Properties predicted by machine learning for materials that may not exist

With ML-r2SCAN+U and HSE06, we obtain for SbNi2ScO6 (R3) a maximum thin-film energy harvesting figure of merit of 2.1 GPa.

With ML-DFT (r2SCAN), we obtain for Ca2MgSi9C3N10 (Pmn21) a maximum thin-film energy harvesting figure of merit of 3.9 GPa.

With ML-DFT (r2SCAN), we obtain for Li2SrGeTe4 (I-42m) a maximum thin-film energy harvesting figure of merit of 1.9 GPa.

With ML-DFT (r2SCAN), we obtain for Bi6HfO8(PO4)2 (C2) a maximum thin-film energy harvesting figure of merit of 2.5 GPa.

With ML-r2SCAN+U and HSE06, we obtain for AuCrBiO6 (P42nm) a maximum thin-film energy harvesting figure of merit of 1.5 GPa.

Calculations on MgMnCr4Se8 (F-43m) with ML-r2SCAN and HSE06 yield a maximum thin-film energy harvesting figure of merit of 0.0 GPa.

With ML-r2SCAN and HSE06, we obtain for Lu3AlO6 (Cmc21) a maximum thin-film energy harvesting figure of merit of 2.2 GPa.

Calculations on AgPN2 (I-42d) with ML-DFT (r2SCAN) yield a maximum thin-film energy harvesting figure of merit of 0.8 GPa.